Predictions of a model fitted to DFT for known or invented materials (not first-principles results):

Formula; Symmetry; System; Theory; Remark; Result
zinc selenide; F-43m; vacant zinc site, defect formation energy minimized over growth conditions; ML-r2SCAN with HSE06 band edges; further charges may be stable; defect formation energy E^f for a mid-gap Fermi level 1.00 eV
Y3ScO6; Ia-3; Zr on Sc's site, in the growth that favours it most; ML-r2SCAN with HSE06 band edges; further charges may be stable; defect formation energy E^f for a mid-gap Fermi level -1.72 eV
copper(I) tetracyanoborate; P-43m; sodium interstitial; an ML model of the study of a defect (r2SCAN, against HSE06's band edges); further charges may be stable; E_f(defect) at E_F = (E_V + E_C)/2 for the most favorable chemical potentials 1.66 eV
stibiotantalite (TaSbO4); -; gallium dopant on an antimony site; an ML model of the study of a defect (r2SCAN, against HSE06's band edges, with one trapped carrier's self-interaction removed); further charges may be stable; E_f(defect) at E_F = (E_V + E_C)/2 for the most favorable chemical potentials 1.47 eV